Neither calculated nor measured, every value below is a machine-learned model's estimate of what the named method would find. Some random noise has been added.

Going by estimated HSE06, the binding energy for the H_Ge substitutional defect next to a single Ag interstitial in Ge (remark: all defects neutral) should be 2.28 eV.
The binding energy (separated minus paired, all defects neutral) obtained with estimated HSE06 for an interstitial Fe atom paired with an empty As lattice site at nearest-neighbour distance in BAs (F-43m) is about 4.39 eV.
As for Mg(0001) on rhombohedral oxyfluoride-type YOF(0001) with a sheet density of 4.6e14 F atoms per cm² trapped beneath the film (remark: not checked against measurements), the relaxed work of adhesion with estimated r2SCAN comes out at 0.6 J/m2.
The entry for the N_i defect with H substituting for Ge as its nearest neighbour in SiGe, ordered as zinc blende (the real alloy is random) records the estimated HSE06 pair binding strength (energy by which the neutral pair lies below its separate neutral constituents) as 3.10 eV.
For the 1NN complex of substitutional Co with Y at a site normally held by Si in silicon, estimated HSE06 gives the neutral-state binding energy as 1.78 eV.
Method: estimated HSE06; property: interstitial detachment energy (cost of moving the added interstitial far from the cluster, all species neutral); structure: the vanadium interstitial held at a monovacancy with one Sb substituted in its first shell in germanium; value: 3.00 eV.
For a pair of adjacent defects in SiGe, ordered as zinc blende (the real alloy is random) comprising the Na_Ge substitutional defect and the W interstitial, we find the estimated HSE06 defect binding energy (pair and separate parts all uncharged, positive means bound) to be 2.16 eV.
The entry for a complex of the Ge-on-Be substitution and the O_i defect at nearest-neighbour separation in BeO (P63mc) records the estimated HSE06 pair binding energy (energy of the isolated neutral defects minus that of the neutral pair) as 4.26 eV.
The estimated r2SCAN value of the energy of segregation (dopant at the optimal interface site minus dopant in the semiconductor) for interstitial vanadium at an interface site in the Sc3Si5/SiGe(001) stack (remark: an idealized interface) is about -2.5 eV.
The segregation energy per dopant atom that estimated r2SCAN assigns to one C atom in an interstitial position at the interface of Sc on Ge(110) (remark: an idealized interface) is -4.0 eV.
